Estimated by a model fitted to DFT

Within ML-HSE06, a single Sc atom replacing Ga and interstitial Ga side by side in zinc-blende GaP (remark: shallow levels aren't counted) is found to have a transition level above valence band (+1/-1) of 2.04 eV.
Within ML-estimated HSE06, a complex of fluorine at an oxygen site and sodium at a hafnium site in HfZrO4 (Pc) (an ordered alloy) is found to have a binding energy of the +2 complex of 0.47 eV.
Interstitial Si next to interstitial vanadium (V, which isn't a vacancy) in diamond cubic Si (Fd-3m) was studied in ML-HSE06 (remark: shallow levels aren't counted), where its transition level above valence band (+1/0) equals 0.78 eV.
Within ML-estimated HSE06, the nearest-neighbour pair of Li occupying one Al site and Mn at a site normally held by Al in θ-Al2O3 (remark: shallow levels aren't counted) is found to have a depth of the -1/-2 level below the CBM of 3.65 eV.
Be migration by the vacancy mechanism in ZnTe (F-43m) (zinc-blende, on Zn's site, paired with a vacancy of Zn, charge -2) was studied in ML-estimated r2SCAN, where its diffusion barrier equals 1.42 eV.
Within ML-estimated HSE06, a complex of substitutional silicon on the nitrogen sublattice and a Li_i interstitial in beta-Si3N4 is found to have a complex binding energy with E_F at mid-gap of 0.43 eV.
Within ML-estimated HSE06, C replacing a Ga atom beside Be at a Ga site in β-Ga2O3 (C2/m) (remark: shallow levels aren't counted) is found to have a distance of the +2/+1 level below the conduction band of 3.6 eV.
Within estimated HSE06, one Nb atom in place of a host Hf atom adjacent to substitutional F on the O site in monoclinic HfO2 (P21/c) is found to have a binding energy, neutral complex from neutral partners of 1.45 eV.